Within ML-r²SCAN+rVV10, Se$_{49}$S$_{28}$Ge$_{23}$ glass (remark: a learned potential made the glass) is found to have a Young's modulus of elasticity of 12.4 GPa.